Estimates, from a fitted model

ML-estimated average volume per atom [Å³]
Cs0.01IRb0.99: 49
B1 Cl1 Ga10 H6: 15.8
Se23Ga65Au12 (space group Fm-3m): 20
Mg1 Ni4 Sn1 (space group P6/mmm): 13.4
Be2 F6 Mg2 O1: 10.2
KV2HS6: 21
Br1 Fe2 O4 P1 (space group C2/c): 14.2
B2 Sc2 Te5 V1: 23
Bi2 Eu2 O8 Si1: 14.1
F30 Li1 O6 S16 Sb1 Te6 (space group P-1): 18.4
As1 Eu1 F1 O4: 13.4
Ga1 Ho1 O3: 11.6
EuMgSbF0.9Cl0.1: 23
Fe2 Ge6 H1 O15: 11.2
Ga1 O5 Ti1 Y1: 12.0
Ag1 F6 Fe1 K1: 15.0
Cd2 H19 N7 O4 S11: 12.9
Fe3 K2 Na4 O16 P4: 12.5
H11NCl8 (space group P21/c): 15.0
Ca2ScVO6: 11.7
Al3 La1 Mg2: 22
B1 Bi4 F2 H3 N2 Si9: 19.0
C6H4O2NMoF3: 11.4
ZnCoSb4O8: 14.9